Estimates for ideal, clean interfaces

surrogate r2SCAN+rVV10 run on P2₁3 PtAl (111) covered by I4₁md NbAs (001) finished: ideal work of separation (W_sep) = 4.2 J/m^2
surrogate r2SCAN+rVV10 run on Pbca ZnAs (001) covered by Fm3̄m ScS (100) (remark: this method failed a lab check: work of separation) finished: ideal work of separation (W_sep) = 0.8 J/m^2
surrogate r2SCAN+rVV10 run on Fd3̄m LaPt₂ (100) covered by Cmcm ZrSi (010) finished: ideal work of separation (W_sep) = 3.3 J/m^2
surrogate r2SCAN+rVV10 run on R3̄m Y₂C (101̄4) covered by Pnma IrGe (001) finished: ideal work of separation (W_sep) = 2.9 J/m^2
surrogate r2SCAN+rVV10 run on I4₁/amd YSi₂ (101) covered by Pmmn Cu₃Ge (001) finished: ideal work of separation (W_sep) = 2.2 J/m^2
surrogate r2SCAN+rVV10 run on Cmcm BaPdS₂ (010) covered by Fm3̄m Ag (100) (remark: this method failed a lab check: work of separation) finished: ideal work of separation (W_sep) = 0.9 J/m^2
surrogate r2SCAN+rVV10 run on R3̄m LiCoO₂ (0001) covered by Fm3̄m Pt (100) (remark: this method failed a lab check: work of separation) finished: ideal work of separation (W_sep) = 1.2 J/m^2
surrogate r2SCAN+rVV10 run on Pnma TiSi (001) covered by Fdd2 Y₃Ge₅ (010) finished: ideal work of separation (W_sep) = 1.7 J/m^2